Estimated by a model fitted to DFT

monoclinic HfO2, nearest-neighbor pair of a beryllium interstitial and beryllium on the hafnium site by estimated HSE06 (remark: shallow levels aren't counted) -> 0/-2 thermodynamic level (from VBM) 5.05 eV
InGaZnO4 (P2/m), 1NN complex of Mn on the In sublattice with interstitial O, an ordered alloy by ML-predicted HSE06 (remark: shallow levels aren't counted) -> transition level for +2/+1 relative to the VBM 0.46 eV
monoclinic ZrO2, Se_O-Be_i complex by ML-predicted HSE06 (remark: shallow levels aren't counted) -> transition level above valence band (+4/+2) 1.33 eV
HfZrO4 (Pc), 1NN complex of the V_O defect with substitutional S on the O site, an ordered alloy by ML-estimated HSE06 (remark: shallow levels aren't counted) -> 0/-2 level relative to the VBM 5.11 eV
germanium, complex of a P atom occupying a Ge site and substitutional Se on the Ge sublattice by ML-estimated HSE06 (remark: shallow levels aren't counted) -> transition level above valence band (+2/+1) 0.2 eV
rutile SnO2, Sc substituting for Sn paired with Se in place of one O atom by ML-HSE06 (remark: shallow levels aren't counted) -> 0/-1 charge-state transition energy above the VBM 1.67 eV
wurtzite ZnO, nearest-neighbor pair of an extra, interstitial Ni atom and a Cd atom occupying a Zn site by ML-predicted HSE06 (remark: shallow levels aren't counted) -> location of ε(+2/+1) above the valence band edge 0.89 eV
alpha-quartz GeO2, Mn on the Ge site next to Sn replacing a Ge atom by surrogate HSE06 (remark: shallow levels aren't counted) -> transition level above valence band (0/-1) 3.85 eV